Predictions of a model fitted to DFT for possibly hypothetical materials (not calculations)

[ML-r²SCAN+rVV10] Si4WSeO10 (space group C2/m): shear modulus = 23 GPa
[ML-r2SCAN] MoCo2 (space group Immm): shear modulus = 102 GPa